Neural-network predictions for possibly hypothetical materials (not calculations):

ML-DFT-r2SCAN gives SnZnAs<sub>9</sub> (P31c) a bulk modulus K of 34.6 GPa. ML-r2SCAN+rVV10 with HSE06 band edges predicts that the berlinite-type GaPO<sub>4</sub>(01−12)/W(110) interface has a Schottky barrier to the conduction band of 2.50 eV. ML-DFT-r2SCAN predicts that Cr3Tc2C4 (R3m) has a bulk modulus K of 347 GPa. ML-r2SCAN+rVV10 gives a film of Cs<sub>2</sub>ZrCl<sub>6</sub>(100) on CdCN<sub>2</sub>(01-12) (remark: this method failed a lab check) a work of separation of 0.24 J/m2.